Compound  Space group  Method  Wavelength of the reflectance dip [nm]
GaLa6Sn  No. 123  ML-DFT-r2SCAN  480
PdPtSc2  No. 123  ML-DFT-r2SCAN  428
Ba2Cu3HfMoZn6Zr3  No. 156  ML-DFT-r2SCAN  575
Au4Cu5La  No. 123  ML-DFT-r2SCAN  451
Sb3TiZr2  No. 139  ML-DFT-r2SCAN  513
PtSSb  No. 29  ML-DFT-r2SCAN  567
Pd2RhZr  No. 194  ML-DFT-r2SCAN  685
AlLa2Si  No. 36  ML-DFT-r2SCAN  599
Ir3LiNi6Y3Zr3  No. 216  ML-DFT-r2SCAN  480
ordered YAlSn0.5Si0.5  No. 38  ML-DFT-r2SCAN  523
InPu2Se4  No. 166  ML-r2SCAN+rVV10  624
Ag4Au4Cd3Pt2  No. 123  ML-DFT-r2SCAN  448
AgGdScZn  No. 216  ML-DFT-r2SCAN  449
BiMg5S4  No. 12  ML-r2SCAN+rVV10  495
Zn2V2F7  C2/m  ML-DFT-r2SCAN  572
TiAuGa2  Cmcm  ML-DFT-r2SCAN  468
HgLa5Se4  No. 139  ML-r2SCAN+rVV10  448
In5Ge3  P3m1  ML-DFT-r2SCAN  585
Be2GdRu3  No. 191  ML-DFT-r2SCAN  457
Hf4S8Y  No. 166  ML-DFT-r2SCAN  685
Hf2CrMn  P4/mmm  ML-DFT-r2SCAN  523
Ir2Al5  C2/c  ML-DFT-r2SCAN  527
Fe4Ir3  No. 12  ML-DFT-r2SCAN  523
AgAl5La2  No. 63  ML-DFT-r2SCAN  509
O12Pt6V  No. 148  ML-DFT-r2SCAN  543
NaS8W6  No. 148  ML-DFT-r2SCAN  503
As3Ce8Ge3Ta2Te4  No. 187  ML-DFT-r2SCAN  532
MgY3Zn4  No. 166  ML-DFT-r2SCAN  554
Nb5V4FeNi2Sn2  P-4  ML-DFT-r2SCAN  471
BiC2Hf4N  No. 187  ML-DFT-r2SCAN  413
Au3Ir2Ru  No. 194  ML-DFT-r2SCAN  493
O6PrSnTe  No. 163  ML-DFT-r2SCAN  513